At the ML-DFT-r2SCAN level, SrCo2(P2O7)2 (P-1) (at 300 K) shows a frequency at 50% cumulative lattice thermal conductivity of 69.7 1/cm.

According to ML-r2SCAN+U, CoHfTeO6 (P-31c, #163) (T = 300 K) has a frequency at 50% cumulative lattice thermal conductivity of 60.2 1/cm.

At the ML-DFT-r2SCAN level, Pr2AsRuO8 (Cmmm, #65) (T = 300 K) shows a frequency at 50% cumulative lattice thermal conductivity of 70.3 1/cm.

According to ML-DFT-r2SCAN, Ca3MgZr6Cu6O19 (Imm2) (at 300 K) has a frequency at 50% cumulative lattice thermal conductivity of 52.6 1/cm.

At the ML-r2SCAN+rVV10 level, Ga4N3P (P-43m) (at 300 K) shows a frequency at 50% cumulative lattice thermal conductivity of 91 1/cm.

At the ML-DFT-r2SCAN level, Ca2Ti4O9F2 (C2/m, #12) (T = 300 K) shows a frequency at 50% cumulative lattice thermal conductivity of 74.3 1/cm.

According to ML-DFT-r2SCAN, Ba2SrTeO6 (Fm-3m) (at 300 K) has a frequency at 50% cumulative lattice thermal conductivity of 107 1/cm.

According to ML-DFT-r2SCAN, C13H9IN2O2 (P-1, #2) (T = 300 K) has a frequency at 50% cumulative lattice thermal conductivity of 43.4 1/cm.

According to ML-DFT-r2SCAN, CaLaAgSe2S (P1) (at 300 K) has a frequency at 50% cumulative lattice thermal conductivity of 30.8 1/cm.

According to ML-DFT-r2SCAN, BaBe2(BO3)2 (Fddd, #70) (T = 300 K) has a frequency at 50% cumulative lattice thermal conductivity of 85.5 1/cm.

According to ML-DFT-r2SCAN, magnesium mercury tin sulfide (MgHgSnS4) (Imma, #74) (T = 300 K) has a frequency at 50% cumulative lattice thermal conductivity of 35.1 1/cm.

At the ML-DFT-r2SCAN level, radium gold tungsten oxide (Ra2AuWO6) (I4/m, #87) (T = 300 K) shows a frequency at 50% cumulative lattice thermal conductivity of 47.7 1/cm.

At the ML-DFT-r2SCAN level, sodium lanthanum yttrium oxide (Na2LaYO4) (P2/m, #10) (T = 300 K) shows a frequency at 50% cumulative lattice thermal conductivity of 70.6 1/cm.

At the ML-r2SCAN+U level, MoS2F (C2/c, #15) (T = 300 K) shows a frequency at 50% cumulative lattice thermal conductivity of 64.2 1/cm.

According to ML-r2SCAN+rVV10, Sr5SiSb2 (Pnma, #62) (T = 300 K) has a frequency at 50% cumulative lattice thermal conductivity of 37.1 1/cm.

According to ML-DFT-r2SCAN, CuPF6 (P-1, #2) (T = 300 K) has a frequency at 50% cumulative lattice thermal conductivity of 54.7 1/cm.